Calculated results with some random noise added

| Formula | System | Theory | Remark | Energy released by the reaction S_O(+6) + W_Hf(+2) → S_O–W_Hf(+8) [eV] |
|---|---|---|---|---|
| baddeleyite-type HfO2 | sulfur substituting for oxygen paired with tungsten in place of one hafnium atom | approximate HSE06 | S_O–W_Hf(+8) may not be converged; the host may rearrange around S_O–W_Hf(+8); the host may rearrange around S_O(+6); S_O(+6) may not be converged; a level of S_O–W_Hf may be missing | -1.69 |